Approximate values: calculated results with some random noise added.

The approximate hybrid DFT (HSE06) prediction for the binding energy (positive if they attract) (Fermi level at mid-gap) of F replacing O neighboring a vacant O site (F_O–Vac_O) in beta-Ga2O3 is -0.82 eV.
The segregation energy per defect obtained with approximate r2SCAN (VASP, on a learned potential's structure, cutoff ev: 450, mesh ang: 32) for a Σ5(310) grain boundary in Ir with S for its roomy atom is -1.68 eV.
Next is In interstitial migration in zinc-blende GaSb (1+ charge state), where approximate DFT (r2SCAN) puts the migration barrier (in all three dimensions) at 1.08 eV.
With exchange and correlation described by approximate hybrid DFT (HSE06), the binding energy (positive if they attract) (S_O(0) + Si_Hf(0) → S_O–Si_Hf(0)) for S replacing O neighboring Si replacing Hf (S_O–Si_Hf) in monoclinic HfO2 (remark: a level of S_O–Si_Hf may be missing) is about 2.09 eV.
Entry for interstitial chlorine at the interface of Si0.75Ge0.25 grown on (110)-oriented silicon (1.19×10¹⁴ per cm²) (remark: the alloy is an ordered stand-in): approximate DFT (r2SCAN) energy relative to the main interface site (as an interstitial, in the interface) = 0.02 eV.
For the electron barrier from the lower sheet into the upper of a bilayer with BiOCl on top of Bi2Te3, approximate r2SCAN+rVV10 with HSE06 band edges yields 0.01 eV.
Method: approximate hybrid DFT (HSE06); property: binding energy (positive if they attract) (P_Si(-1) + H_i(-1) → P_Si–H_i(-2)); structure: P replacing Si neighboring a H interstitial (P_Si–H_i) in β-Si3N4; value: about 0.9 eV.
